## LaNbO4 (P2/c), native O interstitial
ML-r2SCAN with HSE06 band edges results
remark: further charges may be stable
transition level above valence band (+1/0): 1.0 eV

## Ba4MgSi2N6 (Fddd), La replacing Ba
ML-hybrid DFT (HSE06) results
remark: further charges may be stable
transition level above valence band (+1/0): 2.6 eV

## C9H10O2 (P21), Cl on O's site
ML-r2SCAN with HSE06 band edges results
remark: further charges may be stable
transition level above valence band (+1/0): 1.8 eV

## Mg3Si6As8 (P4_332), native As interstitial
ML-r2SCAN+rVV10 with HSE06 band edges results
remark: further charges may be stable
transition level above valence band (+1/0): 1.0 eV

## HgCdTe2 (P3m1), H interstitial
ML-r2SCAN+rVV10 with HSE06 band edges results
remark: further charges may be stable
transition level above valence band (+1/0): 0.6 eV

## CaSc2TiO6 (R3), interstitial H
ML-hybrid DFT (HSE06) results
remark: further charges may be stable
transition level above valence band (+1/0): 4.1 eV

## PbCu2O2 (Cc), Fe replacing Cu
ML-DD-RSH-CAM results
remark: further charges may be stable
transition level above valence band (+1/0): 2.0 eV

## WS2 (P6_3/mmc), Ti replacing S
ML-hybrid DFT (HSE06) results
remark: further charges may be stable
transition level above valence band (+1/0): 0.5 eV

## Ga2O3 (C2/m), C replacing O
ML-hybrid DFT (HSE06) results
remark: further charges may be stable
transition level above valence band (+1/0): 2.3 eV

## Mg3ZnO4 (Cm), Cl on O's site
ML-r2SCAN with HSE06 band edges results
remark: further charges may be stable
transition level above valence band (+1/0): 4.2 eV

## HgZnSe2 (Pna2_1), Fe replacing Zn
ML-DD-RSH-CAM results
remark: further charges may be stable
transition level above valence band (+1/0): 0.8 eV

## ZnInFeO4 (R3m), Fe monovacancy
ML-hybrid DFT (HSE06) results
remark: further charges may be stable
transition level above valence band (+1/0): 0.8 eV